ML estimates for materials that may not exist (not first-principles results):

Crystal, Functional, Result
P-43m Cu3TaS4(110) grown on P6_3/mmc BN(0001), ML-r2SCAN+rVV10 with HSE06 band edges, CBO (Cu3TaS4 − BN) -0.96 eV
P-3m1 Mg3Sb2(10-11) grown on P6_3/mmc K3Bi(0001), ML-r2SCAN+rVV10 with HSE06 band edges, CBO (Mg3Sb2 − K3Bi) 0.42 eV
P6_3/mmc LaSeF(10-10) grown on P4mm BaTiO3(110), ML-r2SCAN+rVV10 with HSE06 band edges, CBO (LaSeF − BaTiO3) 1.02 eV
Fm-3m SnTe(100) grown on Fm-3m Cs2TeCl6(100), ML-r2SCAN+rVV10 with HSE06 band edges, CBO (SnTe − Cs2TeCl6) -0.73 eV